Surrogate-model predictions

Pbcn Rh2O3(100) on Fm-3m CeO2(110) was studied in ML-estimated r2SCAN+rVV10, where its work of separation equals 1.8 J/m². I4/mmm Bi2O2Se(103) on R-3m B6As(10-11) was studied in ML-estimated r2SCAN+rVV10, where its work of separation equals 1.8 J/m². I4/mmm VNi₃(001)/P2₁/m TaSe₃(102̄) was studied in ML-estimated r2SCAN+rVV10, where its work of separation equals 2.4 J/m². I4/mcm Mo₅Ge₃(100)/Fddd TiGe₂(111) was studied in ML-estimated r2SCAN+rVV10, where its work of separation equals 2.6 J/m². I4̄2d SiO₂(001)/P2/c ScTaO₄(010) was studied in ML-estimated r2SCAN+rVV10, where its work of separation equals 2.4 J/m². Mo₂N(100) with a Rh(001) overlayer was studied in ML-estimated r2SCAN+rVV10 (remark: this method has passed no lab check, and failed one on pairs that react), where its work of separation equals 4.3 J/m². Im3̄m W(110)/Pa3̄ PdSb₂(110) was studied in ML-estimated r2SCAN+rVV10, where its work of separation equals 3.5 J/m². Within ML-estimated r2SCAN+rVV10, F4̄3m ZnTe(100)/F4̄3m InP(110) is found to have a work of separation of 0.7 J/m². Within ML-estimated r2SCAN+rVV10, Fm3̄m SnTe(110)/Fd3̄m Si(110) is found to have a work of separation of 1.1 J/m². P6̄m2 ZrTe(101̄0)/Fm3̄m PtSn₂(111) was studied in ML-estimated r2SCAN+rVV10, where its work of separation equals 0.6 J/m². R3̄m KErS₂(101̄4)/Fm3̄m BaF₂(110) was studied in ML-estimated r2SCAN+rVV10, where its work of separation equals 0.7 J/m². Within ML-estimated r2SCAN+rVV10, Pm3̄n Mo₃Ga(110)/Cmc2₁ Sr₂Nb₂O₇(010) (remark: this method failed a lab check: work of separation) is found to have a work of separation of 1.8 J/m².